A fitted model's guesses for possibly hypothetical materials:

La₂RuZn₁₆ [R3m, #160] / ML-r2SCAN / intensity reflection coefficient at 450 nm 61.5 %
Pr3Zn16Cu2Au14 [P4/nmm] / ML-r2SCAN / intensity reflection coefficient at 450 nm 58.0 %
InLa₄As₅ [Immm, #71] / ML-r2SCAN / intensity reflection coefficient at 450 nm 37.2 %
Y₃AuIn₃ [C2/m, #12] / ML-r2SCAN / intensity reflection coefficient at 450 nm 42.1 %